Machine-learning estimates for materials that may not exist (not calculations)

| compound | symmetry | theory | result |
|---|---|---|---|
| BaMn4InO7 | P21 | ML-r2SCAN+U | valence-band hole effective mass 8 m_e |
| Sm(TeO3)Cl | Pnma | ML-DFT-r2SCAN | valence-band hole effective mass 5 m_e |
| Y9Hg7Te3Au7S21 | Cmcm | ML-r2SCAN+rVV10 | valence-band hole effective mass 0.9 m_e |
| MgAuInTe3 | Cm | ML-HSE06 with spin-orbit coupling where it matters, averaged at 300 K, over all directions | average hole effective mass (HSE06) 0.4 m_e |